Values estimated by a neural network for materials that may not exist

When a (10-11) slab of hexagonal Ta2CrSi6 (#174) is calculated with ML-RPBE, the RPBE adsorption energy of H is -0.29 eV.

When a (10-12) slab of hexagonal AgAu6Sn (#187) is calculated with ML-r²SCAN, the electron work function is 4.78 eV.

When a (10-13) slab of trigonal Mo2Au2CO2 (#164) is calculated with ML-RPBE, the RPBE E_ad(CO) is -1.04 eV.

When rhombohedral Pm2Se2S (#160) is calculated with ML-r2SCAN+rVV10, the elastic shear modulus is 21.2 GPa.